Machine-learning estimates, not calculations

[surrogate HSE06] Si, (O_Si + C_i) complex: binding energy (positive if they attract) (O_Si(+1) + C_i(0) → O_Si–C_i(+1)) = 2.76 eV
[ML-predicted r2SCAN] Ge, interstitial Cl (Cl_i) diffusion, q=-1: migration barrier = 1.15 eV
[ML-predicted HSE06] diamond (C), (Ge_C + F_i) complex: binding energy (positive if they attract) (Ge_C(0) + F_i(-1) + h⁺ → Ge_C–F_i(0)) = 0.41 eV
[ML-HSE06] Si2N2O (space group Cmc21), Te migration by the interstitial mechanism, orthorhombic, charge -2: migration barrier = 0.98 eV
[estimated HSE06] beta-Si3N4, (La_Si + Mg_Si) complex (remark: shallow levels aren't counted): transition level below conduction band (-2/-3) = 2.99 eV
[ML-HSE06] theta-Al2O3 (space group C2/m), Lu on Al's site next to interstitial Cu: binding energy (positive if they attract) (Lu_Al(0) + Cu_i(-1) → Lu_Al–Cu_i(-1)) = 0.74 eV
[estimated HSE06] alpha-quartz SiO2 (space group P3221), Re on Si's site next to Sn on Si's site: binding energy (positive if they attract) (Fermi level at the valence band's top) = -0.19 eV
[estimated HSE06] MgO, (Sc_Mg + Zn_Mg) complex: binding energy (positive if they attract) (between neutral defects) = 0.47 eV
[ML-r2SCAN] monoclinic InGaZnO4 (space group P2/m), interstitial Pt (Pt_i) diffusion, ordered crystalline, q=0: migration barrier = 1.26 eV
[ML-predicted r2SCAN] ZrO2 (space group P21/c), Ta migration by the interstitial mechanism, monoclinic, charge +1: migration barrier = 2.77 eV
[ML-predicted HSE06] TiO2 (space group P42/mnm), F migration by the interstitial mechanism, rutile, charge -1: migration barrier = 0.61 eV
[surrogate r2SCAN] AlN (space group P63mc), Sc migration by the interstitial mechanism, wurtzite, charge +1: migration barrier = 1.88 eV
[ML-estimated HSE06] GaN, (W_Ga + W_Ga) complex (remark: shallow levels aren't counted): transition level above valence band (+3/+2) = 1.37 eV
[estimated HSE06] monoclinic HfO2 (space group P21/c), N–vacancy pair moving on the O sublattice, monoclinic, q=+1: migration barrier = 2.31 eV
[ML-HSE06] 4H-SiC (space group P63mc), N on Si's site next to Ti on Si's site: binding energy (positive if they attract) (between neutral defects) = 0.45 eV
[ML-predicted HSE06] HfZrO4 (space group Pc), Al on Hf's site next to W on Hf's site, an ordered alloy: binding energy (positive if they attract) (Al_Hf(0) + W_Hf(+2) → Al_Hf–W_Hf(+2)) = 0.36 eV